ML-r²SCAN gives K2PdI4 (Pbcn) a vib. free energy (50 K) of 13.9 meV atom⁻¹.
ML-r²SCAN+rVV10 shifted to the HSE06 gap predicts that RbPbInCl6 (#163) has a maximum theoretical PV efficiency for a 0.5-micrometer-thick absorber (direct absorption only) of 0.0 %.